* AgCdAlTe3 (Cm, #8), B_Al, under the most favorable growth conditions for the defect: ML-r2SCAN+rVV10 with HSE06 band edges (remark: further charges may be stable) formation energy with Fermi level in mid gap 1.44 eV
* yttrium scandate (P63cm, #185), V_O, under the most favorable growth conditions for the defect: ML-r2SCAN with HSE06 band edges (remark: further charges may be stable) formation energy with Fermi level in mid gap -2.24 eV
* scandium sesquisulfide (Cm, #8), Sc_S, under the most favorable growth conditions for the defect: ML-r2SCAN+rVV10 with HSE06 band edges (remark: further charges may be stable) formation energy with Fermi level in mid gap 1.34 eV
* GaAl6Sb7 (P63, #173), H_i: an ML model of the study of a defect (r2SCAN+rVV10, against HSE06's band edges) (remark: further charges may be stable) defect's formation energy in mid-gap, under the growth that favours it 1.58 eV
* SrCa5O6 (C2/m, #12), H_i, under the most favorable growth conditions for the defect: ML-r2SCAN with HSE06 band edges (remark: further charges may be stable) formation energy with Fermi level in mid gap 1.46 eV
* Mg4As2Te (P63/mmc, #194), H_i: an ML model of the study of a defect (r2SCAN, against HSE06's band edges) (remark: further charges may be stable) defect's formation energy in mid-gap, under the growth that favours it 1.56 eV
* La3YO6 (Ia-3, #206), Cl_O, under the most favorable growth conditions for the defect: ML-r2SCAN with HSE06 band edges (remark: further charges may be stable) formation energy with Fermi level in mid gap -0.14 eV
* titania (C2/m, #12), P_O, under the most favorable growth conditions for the defect: ML-r2SCAN with HSE06 band edges (remark: further charges may be stable) formation energy with Fermi level in mid gap 0.73 eV